Properties predicted by machine learning for known or invented materials.

ML-HSE06 on a learned potential's paths run on YAgSe2 (P212121), Y migration by the interstitial mechanism, charge: 1, path: the easiest finished: migration energy ΔE_m = 1.35 eV
ML-HSE06 on a learned potential's paths run on monoclinic V2Ba2Te2O11 (P2_1/m, No. 11), vanadium diffusion via vacancies, ion charge: -1, path: the easiest finished: migration energy ΔE_m = 1.76 eV
ML-HSE06 on a learned potential's paths run on orthorhombic GaAlH2S2 (Cmce, No. 64), S diffusion via vacancies, ion charge: -2, path: the easiest finished: migration energy ΔE_m = 1.35 eV
ML-HSE06 on a learned potential's paths run on rhombohedral Zn3Mg3SrRaO8 (R-3, No. 148), Sr diffusion via vacancies, ion charge: 3, path: the easiest finished: migration energy ΔE_m = 1.97 eV
ML-r2SCAN+rVV10 on a learned potential's paths run on triclinic Cr5Ba2S10 (P-1, No. 2), Cr diffusion via vacancies, path: the easiest finished: migration energy ΔE_m = 1.49 eV
ML-r2SCAN+rVV10 on a learned potential's paths run on Hf3Bi2P6 (R-3m), P migration by the vacancy mechanism, path: the easiest finished: migration energy ΔE_m = 1.21 eV
ML-HSE06 on a learned potential's paths run on C11H14N2O3 (P1), O migration by the vacancy mechanism, charge: -2, path: the easiest finished: migration energy ΔE_m = 1.03 eV
ML-r2SCAN on a learned potential's paths run on monoclinic Al3ZnO5 (C2/m, No. 12), Al diffusion via vacancies, ion charge: 2, path: the easiest finished: migration energy ΔE_m = 1.67 eV
ML-r2SCAN on a learned potential's paths run on tetragonal Rh18Mo3Fe5Zn4Ti6 (P4/m, No. 83), interstitial Mo diffusion, path: the easiest finished: migration energy ΔE_m = 0.79 eV
ML-r2SCAN on a learned potential's paths run on cubic Al3Mn (Pm-3m, No. 221), interstitial Al diffusion, path: the easiest finished: migration energy ΔE_m = 0.43 eV
ML-r2SCAN on a learned potential's paths run on Mg3Ga2O6 (I4/mmm), Mg migration by the vacancy mechanism, charge: 2, path: the easiest finished: migration energy ΔE_m = 0.69 eV
ML-HSE06 on a learned potential's paths run on bixbyite gallium sesquioxide, Ga diffusion via vacancies, ion charge: 3, path: the easiest finished: migration energy ΔE_m = 1.44 eV